Values estimated by a neural network for real and hypothetical materials

When R-3c AlF3(01-12) on I4/mcm Nb5Si3(110) is calculated with ML-r2SCAN+rVV10 (remark: this method failed a lab check), the interfacial work of separation is 1.2 J/m^2. We ran ML-r2SCAN on the (110) surface of Ti5V4Zn3Fe2Ni12 (space group Pm-3m) and found that its workfunction is 4.3 eV. We ran ML-r2SCAN with HSE06 band edges on an O self-interstitial in polonium dioxide (PoO2) (space group Fm-3m, #225) (in the growth that favours it most) (remark: further charges may be stable) and found that its formation energy with the Fermi level at midgap is 1.5 eV. When amorphous Te0.44Ge0.27Ga0.23Se0.06 is calculated with ML-r2SCAN+rVV10 (remark: a learned potential made the glass), the E-modulus is 33 GPa. We ran ML-r2SCAN on Mg3Nb on amorphous Al2O3 (remark: a learned potential made the glass) and found that its unrelaxed work of adhesion is 1.6 J/m^2. When Ba2LaBi9Te6S3 (space group P2/c, #13) is calculated with ML-r2SCAN+rVV10, the predicted Eg is 0.0 eV. We ran ML-r2SCAN on a neutral Sr monovacancy in Sr4PtPd3 (space group Amm2, #38) (Sr-rich) and found that its defect formation energy is 2.8 eV. We ran ML-BEEF-vdW, on RPBE's structures on the (001) surface of HfTa2Ti2TeSe8 (space group C2/m) and found that its H adsorption energy (BEEF-vdW) is 0.2 eV. When the Bi0.5La0.5ScO3/Na0.5K0.5NbO3 interface on Ba0.5Sr0.5Hf0.25Sn0.75O3(001) is calculated with an ML model of a dielectric-dependent hybrid + spin-orbit coupling (remark: this method failed a lab check), the valence band discontinuity ΔEv (positive if higher in La0.5Bi0.5ScO3) is 0.5 eV. When Mg14GaAl (space group Amm2, #38) is calculated with ML-r2SCAN, the bulk modulus K is 43 GPa. We ran ML-r2SCAN on crystalline MoTaN2 on amorphous HfSiO4 (remark: a learned potential made the glass; this method failed a lab check) and found that its effective metal work function is 4.9 eV. When amorphous Te0.88Sb0.07Ag0.05 is calculated with ML-r2SCAN+rVV10 (remark: a learned potential made the glass), the formation energy per atom is 0.1 eV atom⁻¹. When TaN (11-20) [P-62m] deposited on InGeTe (0001) [R-3m] is calculated with ML-r2SCAN+rVV10 (remark: this method failed a lab check), the interfacial work of separation is 0.3 J/m^2. We ran ML-HSE06 on amorphous silicon tantalum oxynitride (Ta/(Si+Ta) = 0.15, N/(N+O) = 0.3) (remark: a learned potential made the glass) and found that its predicted band gap Eg including band-tail states is 3.4 eV. We ran ML-r2SCAN on LaNiCu11 (space group C2/m, #12) and found that its shear modulus G is 45 GPa. When a film of NbSe2 (0001) on ZnSnO3 (11-20) is calculated with ML-r2SCAN+rVV10 with HSE06 band edges (remark: this method failed a lab check), the electron injection barrier is 0.6 eV. When Cs2Na4Sc2VHO9 (space group C2/c) is calculated with ML-r2SCAN, the bulk modulus K is 54 GPa. We ran ML-HSE06 on Si2Fe3GaAs (space group R3m, #160) and found that its predicted Eg is 0.0 eV. When the interface between amorphous P0.9Sc0.1O2.4 and GaN is calculated with ML-r2SCAN with hybrid band edges (remark: a learned potential made the glass; this method failed a lab check), the conduction band discontinuity ΔEc (positive if higher in P0.9Sc0.1O2.4) is 4.9 eV. When BaSb3 (space group C2/m) is calculated with ML-r2SCAN+rVV10, the E_f is -0.7 eV atom⁻¹. We ran ML-LDA on Pt4AuSe8 (space group F-43m, #216) and found that its E_f is -0.2 eV atom⁻¹. We ran ML-PBEsol on the (103) Ba3As2S surface (space group Immm, #71) and found that its surface energy is 0.4 J/m^2. When Mg5Sc2O8 (space group P2_1/c, #14) is calculated with ML-r2SCAN, the static dielectric constant ε0 is 14. We ran ML-r2SCAN on a neutral S monovacancy in sodium sulfide (Na2S) (space group Pnma, #62) (S-rich) and found that its defect formation energy is 4.7 eV.